Rough figures, taken from calculations and perturbed at random

monoclinic hafnium oxide in #14, Y<sub>Hf</sub>–La<sub>Hf</sub> complex / approximate HSE (remark: the host may rearrange around La_Hf–Y_Hf(0)) / complex binding energy for neutral pair from neutral constituents (energy cost of separating the pair): 0.99 eV
wurtzite aluminum nitride in #186, Va<sub>N</sub>–Ge<sub>Al</sub> complex / approximate HSE / complex binding energy for (Ge<sub>Al</sub>-Va<sub>N</sub>) (q = +3) formed from Ge<sub>Al</sub> (q = +1) + Va<sub>N</sub> (q = +2) (energy cost of separating the pair): -1.08 eV